Estimated by a model fitted to DFT

Within estimated HSE06, Ba substituting for Al paired with Ta replacing an Al atom in θ-Al2O3 is found to have a binding energy when E_F lies at the valence band's top of -0.38 eV.
Within ML-estimated HSE06, the Sn_Ga-Ta_Ga complex in wurtzite GaN is found to have a binding energy, neutral complex from neutral partners of 0.15 eV.
The N_i defect paired with a single N interstitial at nearest-neighbour distance in baddeleyite-type HfO2 was studied in surrogate HSE06, where its association energy for N_i(-1) + N_i(-1) → N_i–N_i(-2) equals 0.64 eV.
A pair made of silicon-site germanium and carbon-site vanadium in 4H-SiC was studied in ML-DFT-HSE06, where its binding energy E$_b$ (isolated defects minus complex) for Fermi level in the middle of the gap equals 0.19 eV.
Within ML-predicted r2SCAN, Pd migration by the interstitial mechanism in La2O3 (P-3m1) (hexagonal, charge +2) is found to have an activation energy for migration of 1.51 eV.
Within surrogate r2SCAN, the +3 state of the interstitial Co atom in ZrO2 (monoclinic) is found to have an energy barrier for diffusion (excluding formation) of 3.37 eV.
Within ML-HSE06, the 1NN complex of Cu at an interstitial site with the Cu_i defect in α-quartz SiO2 (remark: shallow levels aren't counted) is found to have a position of the +2/0 level above the VBM of 4.11 eV.
Interstitial Pt in the +2 charge state in wurtzite AlN was studied in estimated r2SCAN, where its long-range migration barrier equals 1.6 eV.
Within ML-HSE06, B on the Zr sublattice as a nearest neighbour of Fe occupying one Hf site in HfZrO4 (Pc) (an ordered alloy) (remark: shallow levels aren't counted) is found to have a thermodynamic +1/0 level above the valence band of 0.9 eV.
A nearest-neighbor pair of a silicon interstitial and a silicon interstitial in silicon was studied in surrogate HSE06, where its pair binding energy for a Fermi level at the conduction band's bottom equals 3.55 eV.
Te in place of one O atom beside Cu at a Zn site in zincite (ZnO) was studied in estimated HSE06 (remark: shallow levels aren't counted), where its transition level above valence band (+1/0) equals 0.79 eV.
A complex of In in place of one Mo atom and N in place of one S atom in bulk 2H-MoS2 was studied in surrogate HSE06, where its binding energy with the Fermi level at the valence band's top equals 0.26 eV.
Within ML-HSE06, a nearest-neighbor pair of Si on the Ga site and a Fe atom occupying a Ga site in monoclinic Ga2O3 is found to have a fixed-charge binding energy for Fe_Ga(-1) + Si_Ga(+1) → Fe_Ga–Si_Ga(0) of 0.47 eV.
Within ML-HSE06, gallium in place of one silicon atom next to hafnium on the silicon site in zircon, ZrSiO4 is found to have a defect-pair binding energy for Ga_Si(0) + Hf_Si(0) → Ga_Si–Hf_Si(0) of 0.12 eV.
Within estimated HSE06, a complex of interstitial Fe and In at a site normally held by Ge at nearest-neighbour separation in rutile GeO2 is found to have a charge-neutral pair binding energy of 3.76 eV.